formula, theory, remark, static relative permittivity ε_r
non-crystalline Hf0.66Ta0.2Al0.14Ox, ML-r2SCAN meta-GGA, a learned potential made the glass, 17.8
non-crystalline La0.43Hf0.41Al0.16Ox, ML-r2SCAN meta-GGA, a learned potential made the glass, 20.3
"non-crystalline Si-B-Ba-O-N (cation ratio Si:B:Ba = 60:32:8, N/(N+O) = 0.31)", ML-r2SCAN meta-GGA, a learned potential made the glass, 5.78
non-crystalline Si0.58La0.22Ca0.14P0.06Ox, ML-r2SCAN meta-GGA, a learned potential made the glass, 9.2
"non-crystalline Al–Ta–Ge–Te (17 at.% Al, 14 at.% Ta, 19 at.% Ge and 50 at.% Te)", ML-r2SCAN meta-GGA, a learned potential made the glass, 18.1
amorphous Ag17Se70Te13, ML-r2SCAN meta-GGA, a learned potential made the glass, 20.9
non-crystalline Ga0.63Ta0.37Ox, ML-r2SCAN meta-GGA, a learned potential made the glass, 13.0
"non-crystalline Zr–Mo–C–H (16 at.% Zr, 16 at.% Mo, 11 at.% C and 57 at.% H, 1.959 g/cc)", ML-r2SCAN meta-GGA, a learned potential made the glass, 15.4